## Cs2Rb3Tm5Se10 (space group R-3m), (0001) surface, from the bulk band edges
ML-r2SCAN+rVV10 results
remark: 4f levels left out
ionization potential: 1.7 eV

## Ta2Mn8AlCr4Fe (space group F-43m, cubic)
ML-r2SCAN results
plasma frequency: 1.8 eV

## Ta12O29 (space group C2/m), neutral O vacancy, O-rich
ML-r2SCAN results
defect formation energy: 5.5 eV

## Sn(100) bonded to ZrO2(101) (tetragonal zirconia type)
ML-r2SCAN+rVV10 with HSE06 band edges results
electron barrier: 1.5 eV

## SbO(PO4) (space group P212121, orthorhombic), oxygen vacancy defect (Vac_O)
ML-DD-RSH-CAM results
remark: further charges may be stable
transition level above valence band (0/-1): 6.1 eV

## (010) Tb2Co(SO4)2(TeO3)2 surface (space group P-1, triclinic), from the bulk band edges
ML-r2SCAN+U results
remark: 4f levels left out
ionization potential: 6.9 eV

## LiTbAl5Ni2Ru (space group C2, monoclinic)
ML-r2SCAN+rVV10 results
bulk modulus: 116 GPa

## NaCoH2BP2O9 (space group P21/c)
ML-r2SCAN+U results
energy of formation: -2.2 eV per atom

## ScCu2Pt (space group Pmmn, orthorhombic)
ML-r2SCAN+rVV10 results
shear modulus: 47 GPa

## amorphous Sn58Al42 oxide
ML-r2SCAN+rVV10 results
remark: a learned potential made the glass
Young's modulus: 147 GPa

## Ba2Sr7PrNi2 (space group C2/c, monoclinic)
ML-r2SCAN, quasi-harmonic to first order results
mean linear thermal expansion at 300 K by r2SCAN: 17 10⁻⁶/K

## (013) AlSi3N5 surface (space group P21/m, monoclinic)
ML-r2SCAN results
surface energy: 2.1 J/m²

## Cs6Ti3NbGe4 (space group P63/mcm)
ML-r2SCAN results
resistivity at 300 K: 139 μΩ cm

## PZT 60/40 (Pb5Zr3Ti2O15) (space group Cmm2, orthorhombic), (010) slab
ML-r2SCAN results
adsorption energy of H2O by r2SCAN: -1.0 eV

## P-3m1 SrZn2P2(10-11)/Fm-3m SrTe(100) junction
ML-r2SCAN+rVV10 with HSE06 band edges results
valence offset (film less substrate): 0.8 eV

## (100) Hf27Co7Ni7P23 surface (space group Cm, monoclinic)
ML-r2SCAN results
work function: 4.0 eV

## HfZr2Nb3AlZn3 (space group C2/m, monoclinic)
ML-r2SCAN results
bulk modulus: 132 GPa

## P42/mnm SnO2(100)/Fm-3m TiC(100)
ML-r2SCAN+rVV10 results
remark: this method failed a lab check
work of separation: 1.6 J/m²

## a-Al0.84Mg0.11Y0.05O0.74N0.47
an ML model of a learned potential results
density: 3.1 g/cm³

## Ba3AlS5 (space group Pnma, orthorhombic)
ML-r2SCAN+rVV10 results
hole mass: 2.8 m_e

## P-3m1 AgScSe2(10-10)/P4/nmm HfSiS(001)
ML-r2SCAN+rVV10 results
remark: this method failed a lab check
work of separation: 0.4 J/m²

## amorphous Ga62In26Si12 oxide
ML-r2SCAN+rVV10 results
remark: a learned potential made the glass
density: 5.3 g/cm³

## K2NaCrH6 (space group P-3m1)
ML-r2SCAN results
bulk modulus: 19 GPa

## Cu2ZnSnO4 (space group P2/c)
ML-r2SCAN+rVV10 results
mean electron mass: 0.4 electron masses

## Ti2GeO6 (space group C2/m, monoclinic), at T = 300 K
ML-r2SCAN+rVV10 results
isotopically pure lattice thermal conductivity: 8 W/(m K)

## YScTe2SeS (space group P-1, triclinic)
ML-HSE06 results
estimated band gap: 0.8 eV

## Si/GaAs0.25P0.625Sb0.125 heterojunction, strained to Ge (110)
ML-HSE06 + SOC results
remark: this method failed a lab check
hole barrier from the first layer into the second: 0.0 eV

## Hf on GaN(000-1)
ML-r2SCAN results
interface energy: -3.4 J/m²

## P42/mnm RuO2(110)/Cmcm CaPtO3(011) interface
ML-r2SCAN+rVV10 with HSE06 band edges results
remark: this method failed a lab check
electron barrier: 2.1 eV

## GaN(0001) covered by HfGe
ML-r2SCAN with HSE06 band edges results
remark: this method failed a lab check
electron barrier: 0.7 eV

## SmNi4Si (space group Cmmm, orthorhombic)
ML-r2SCAN results
plasma frequency: 4.3 eV

## (211) Zr4Pt2N surface (space group Fd-3m, cubic)
ML-r2SCAN results
surface energy: 2.1 J/m²